P-3m1 MgBr2(0001) on Fm-3m SrSe(100); ML-r²SCAN+rVV10 with HSE06 band edges; valence band discontinuity ΔEv (positive if higher in the film) -3.20 eV